Surrogate-model predictions

- w-AlN, As_N-C_N pair: ML-predicted HSE06 energy lowering upon pairing, As_N(+3) + C_N(+1) → As_N–C_N(+4) 1.46 eV
- zinc-blende SiGe, complex of one Bi atom in place of a host Ge atom and substitutional S on the Ge site at nearest-neighbour separation, an ordered alloy: estimated HSE06 binding energy of the complex formed via Bi_Ge(+1) + S_Ge(+2) → Bi_Ge–S_Ge(+3) -0.47 eV
- InGaZnO4 (P2/m), one H atom in an interstitial position paired with substitutional Na on the Zn site at nearest-neighbour distance, an ordered alloy: ML-predicted HSE06 reaction energy gain for Na_Zn(0) + H_i(+1) → Na_Zn–H_i(+1) 0.46 eV
- silicon (Si), Zn substitutional neighboring a vanadium interstitial defect: surrogate HSE pairing energy for neutral pair from neutral constituents (> 0 is attractive) 2.62 eV
- MgO (Fm-3m), one Be atom in place of a host Mg atom with one Na atom in place of a host Mg atom as its nearest neighbour: surrogate HSE06 binding energy, neutral complex from neutral partners 0.96 eV
- monoclinic HfO2 (P21/c), Li atom at an interstitial site beside Si on the Hf site: ML-HSE06 reaction energy gain for Si_Hf(0) + Li_i(+1) → Si_Hf–Li_i(+1) 0.9 eV
- diamond, nearest-neighbour configuration of Ti substituting for C and an interstitial Be atom: surrogate HSE06 binding energy (positive if they attract) (Ti_C(0) + Be_i(+1) → Ti_C–Be_i(+1)) 0.54 eV
- alpha-quartz SiO2, boron substituting for silicon next to silicon replacing an oxygen atom: ML-estimated HSE06 binding energy of the neutral pair 3.78 eV
- HfZrO4 (Pc), nearest-neighbour configuration of Sr substituting for Zr and a vacancy left by a missing O atom, an ordered alloy: ML-estimated HSE06 binding energy (attraction positive) for Sr_Zr(-2) + v_O(0) → Sr_Zr–v_O(-2) 0.35 eV
- 4H-SiC (P63mc), nearest-neighbour pair of a vacant Si site and Au substituting for C: ML-estimated HSE06 defect-pair binding energy for Au_C(-1) + v_Si(-1) → Au_C–v_Si(-2) 3.77 eV
- rutile TiO2 (P42/mnm), Fe on Ti's site next to interstitial K: estimated HSE06 neutral complex dissociation energy 2.65 eV
- sapphire (Al2O3), Ge occupying one Al site directly beside a single Fe interstitial: ML-HSE06 complex binding energy, Ge_Al(0) + Fe_i(0) → Ge_Al–Fe_i(0) 1.17 eV
- wurtzite GaN, Hf_Ga-V_Ga pair: estimated HSE06 binding energy (positive if they attract) (Hf_Ga(+1) + v_Ga(-1) → Hf_Ga–v_Ga(0)) 1.04 eV
- bixbyite In2O3 (Ia-3), substitutional K on the In sublattice beside K on the In site: ML-estimated HSE06 defect-pair binding energy for K_In(-2) + K_In(-2) → K_In–K_In(-4) -1.15 eV
- monoclinic Ga2O3, C_O-V_Ga complex: ML-estimated HSE06 fixed-charge binding energy for C_O(+4) + v_Ga(-1) → C_O–v_Ga(+3) 6.89 eV
- CuAu-I ordered InGaAs2 (P-4m2), P_As-Si_In pair, an ordered alloy: estimated HSE06 binding energy of the +1 complex -0.07 eV
- germanium, interstitial H atom next to interstitial Li: surrogate HSE06 binding energy at E_F = the valence band's top 0.02 eV
- zinc-blende GaP (F-43m), Ta on Ga's site next to Te on P's site: ML-estimated HSE06 binding energy (positive if they attract) (Ta_Ga(+1) + Te_P(+1) → Ta_Ga–Te_P(+2)) -0.21 eV
- cuprite Cu2O, interstitial sodium beside tantalum on the copper site: surrogate HSE06 neutral binding energy 0.09 eV
- hexagonal GeO2, P at a Ge site beside B at a Ge site: estimated HSE06 binding energy (positive if they attract) (between neutral defects) 4.74 eV
- BN (F-43m), nearest-neighbour pair of Hf on the B sublattice and Mn on the B sublattice: estimated HSE06 binding energy associated with Hf_B(-1) + Mn_B(-1) → Hf_B–Mn_B(-2) 1.02 eV
- beta-Si3N4, substitutional oxygen on the nitrogen sublattice next to a nitrogen atom at an interstitial site: ML-estimated HSE06 binding energy for O_N(-1) + N_i(-1) → O_N–N_i(-2) 3.99 eV
- zinc-blende InP, beryllium on the indium site paired with chlorine on the phosphorus site: ML-predicted HSE06 binding energy (positive if they attract) (Be_In(-1) + Cl_P(+1) → Be_In–Cl_P(0)) 0.72 eV
- zinc-blende GaAs, In-on-Ga substitution adjacent to the N_i defect: estimated HSE06 binding energy (positive if they attract) (In_Ga(0) + N_i(0) → In_Ga–N_i(0)) 0.09 eV